This document contains no calculations or measurements, only machine-learned estimates of what each named method would give. Some random noise has been added.

The estimated HSE06 result for the pair binding energy (energy cost of separating the pair) for neutral defects of a defect pair of C replacing Zn and a Fe interstitial in ZnO (zinc(II) oxide) is 2.8 eV.
The value we adopt for the estimated HSE06 association energy (neutral defects, positive = bound) of antimony substituting for oxygen complexed with tellurium substituting for oxygen in tetragonal strontium titanium trioxide is about 1.64 eV.
Entry for a single magnesium atom replacing Si sitting between the Ta₃Au film and the Si(110) surface (remark: an idealized interface): estimated r2SCAN interfacial segregation energy (energy at the preferred interface site, taking the semiconductor interior as zero) = -3.2 eV.
Based on estimated r2SCAN, the interface segregation energy for an extra sodium atom between lattice sites at the interface that Si(001) forms with Pt₃Sn (remark: an idealized interface) is estimated at -2.37 eV.
Estimated HSE06 predicts the E$_{b}$ (neutral defects, energy cost of separating the pair) for a nearest-neighbor N$_\text{i}$–S$_\text{i}$ pair in baddeleyite (zirconium oxide) to be about 2.7 eV.
Going by estimated r2SCAN+rVV10, the interfacial work of separation for the Re(0001)/MoO₂(-101) (tugarinovite structure) boundary decorated with manganese at 1/2 monolayer coverage (remark: this method has passed no lab check, and failed one on pairs that react) should be about 3.0 J m-2.
Note that the estimated HSE06 association energy (neutral defects, positive = bound) for the (Re_C + Cr_i) complex in diamond (carbon) is 5.5 eV.
With estimated HSE06, the interstitial binding energy (relative to the existing neutral cluster and a distant neutral interstitial, positive if bound) for a vacancy with three Zn on neighbouring lattice sites in germanium after capturing interstitial copper is 1.9 eV.
With exchange and correlation described by estimated r2SCAN, the relaxed interfacial work of separation for the La(111)-on-TaB(111) (CrB structure) interface carrying hydrogen at 8.8 atoms per nm² (remark: not checked against measurements) is 2.7 J m-2.
For Ir₂Si on Si(110) with a single gold interstitial at the interface (remark: an idealized interface), estimated r2SCAN gives the interfacial dopant segregation energy as -2.62 eV.
System: OsB₂(210) (ruthenium diboride structure) covered first with 6.3 atoms of nitrogen per square nanometre and then with Ir(111) (remark: not checked against measurements); functional: estimated r2SCAN; relaxed work of separation (impurity left on the energetically preferred surface): about 2.30 J m-2.
In this work, the binding energy (positive if they attract) (between neutral defects) for Co on Si's site next to interstitial O in zinc-blende SiGe (F-43m, an ordered alloy) at the estimated HSE06 level is about 0.46 eV.
For a dopant-vacancy complex of composition Ga4V in diamond cubic Si with the Nb_i defect attached, the interstitial trapping energy (energy before capture minus energy after, neutral charge states throughout) expected from estimated HSE06 is about 1.67 eV.
The estimated HSE06 data give the total complex binding energy (summed formation energies of the neutral constituents minus that of the neutral cluster) for a complex of one vacancy and one Mg and two Al on adjoining lattice sites in diamond cubic Si (Fd-3m) as about 4.24 eV.
Density functional theory with estimated r2SCAN puts the impurity-modified work of separation for the Ni(001)/Ga₂O₃(010) (β-gallia structure) boundary decorated with 1.0e15 atoms/cm² of nitrogen (remark: not checked against measurements) at 0.40 J m-2.
Applied to an extra gold atom between lattice sites at the interface that Ge(001) forms with YSi (CrB type) (remark: an idealized interface), estimated r2SCAN gives the dopant segregation energy (best interface site relative to the semiconductor interior, negative if the interface is preferred) as about -2.3 eV.
Applied to a pair made of an interstitial Fe atom and Br at the S position in zinc-blende ZnS (F-43m, no. 216), estimated HSE06 gives the complex binding energy for neutral defects (energy released on pairing) as 0.6 eV.
